# Output of a DFT surrogate (not calculations)

NiAl (110)/MgAl2O4 (001) interface by ML-r2SCAN+rVV10 (remark: this method failed a lab check) => interfacial work of separation 0.65 J/m²